{"formula": "film of RhSi on Ge(110)", "xc": "ML-r2SCAN with HSE06 band edges", "remark": "this method failed a lab check", "electron barrier height [eV]": 0.61}
{"formula": "Au", "sg": "R-3m, No. 166", "case": "dilute-limit Mn incorporation", "xc": "ML-r2SCAN+rVV10", "solution energy referenced to the solute's elemental chemical potential [eV]": -0.73}
{"formula": "Y₂Fe₅Ni₃Zn₂", "sg": "P6mm, No. 183", "xc": "ML-r²SCAN", "Drude plasma energy ħΩ_p [eV]": 3.14}
{"formula": "amorphous Ge₇₆In₇Te₁₇", "xc": "ML-r²SCAN", "remark": "a learned potential made the glass", "ε(0)": 27.0}